Surrogate-model predictions for materials that may not exist:

Crystal  Space group  Functional  Remark  Result
GdMnCuO4  C2/m  ML-r²SCAN  -  m_e* 2.05 m_0
Si0.4375Ge0.5625/Si0.34375Ge0.65625 on GaAs(001)  -  ML-HSE06 with spin–orbit coupling  this method failed a lab check  valence-band edge of Si0.4375Ge0.5625 above that of Si0.34375Ge0.65625 -0.05 eV
CaCoF4  I4/mcm, #140  ML-HSE06  -  electronic contribution to the dielectric constant 2.28
Gd3Cu3Sb4  I23, #197  ML-HSE06  -  estimated band gap E_g 0.49 eV